Estimated by a model fitted to DFT

{"formula": "quartz (silica)", "sg": "#154", "case": "Hf_{Si}-S_{O}", "xc": "ML-predicted HSE06", "complex binding energy ((Hf_{Si}-S_{O})^{0} from Hf_{Si}^{0} + S_{O}^{0}, positive means attraction) [eV]": 0.08}
{"formula": "α-alumina", "case": "V_{Al}-Mn_{i}", "xc": "ML-predicted HSE06", "complex binding energy ((V_{Al}-Mn_{i})^{0} from V_{Al}^{2-} + Mn_{i}^{2+}, positive means attraction) [eV]": 4.67}